Approximate values from a learned model for real and hypothetical materials (not first-principles results):

ML-r2SCAN+rVV10 with HSE06 band edges run on AgZn2BiTe4 (I-42m, no. 121), calcium on the bismuth site (CaBi), in the growth that favours it most (remark: further charges may be stable) finished: formation energy with Fermi level in mid gap = 0.49 eV
ML-r2SCAN run on Cs2NaP3O6S3 (P213, no. 198) finished: mean electron mass = 0.77 m_e